Properties predicted by machine learning.

Compound & Symmetry & System & Theory & Remark & Result \\
\hline
Fe3Rh2Al & P4/mmm & (001) surface & ML-r2SCAN meta-GGA & - & surface energy 2.26 J/m² \\
amorphous SiBCH (atomic ratio Si:B:C:H = 51:33:6:10, ρ = 2.268 g/cm³) & - & - & ML-r2SCAN+rVV10 & a learned potential made the glass & Young's modulus 135 GPa \\
β-(Al$_x$Ga$_{1-x}$)$_2$O$_3$ (x = 0.75)/β-Al$_{0.5}$In$_{0.25}$Ga$_{1.25}$O$_3$ on β-Ga$_2$O$_3$(010) & - & - & an ML model of a dielectric-dependent hybrid + SOC & this method failed a lab check & hole barrier from the first layer into the second -0.22 eV \\
amorphous Si48C29Hf23 oxynitride with 5% N & - & - & ML-r2SCAN+rVV10 & a learned potential made the glass & formation energy -2.81 eV/atom \\
amorphous In15Sb7Se78 & - & - & ML-r2SCAN meta-GGA & a learned potential made the glass & static dielectric constant 16.8 \\
InAs/GaAs$_{1-x}$Sb$_x$ (x = 0.8125) on GaAs(001) & - & - & ML-HSE06 + SOC & this method failed a lab check & electron barrier from the first layer into the second 0.78 eV \\
PrPt$_4$Ca & F$\bar{4}$3m, No. 216 & - & ML-r2SCAN meta-GGA & - & plasma frequency 4.29 eV \\
PtSe$_2$ monolayer supported on Td-MoTe$_2$ & - & - & ML-r2SCAN+rVV10 with HSE06 band edges & this method failed a lab check & electron barrier 0.81 eV \\